Machine-learning estimates, not calculations

film of B1 TbTe(100) on cubic LaCd(100) / ML-predicted r2SCAN+rVV10 / W_sep: 1.31 J/m2
Ag(111) on corundum-type Al₂O₃(112̄0) / ML-predicted r2SCAN+rVV10 (remark: this method failed a lab check: a work of adhesion's change between two substrates) / W_sep: 0.74 J/m2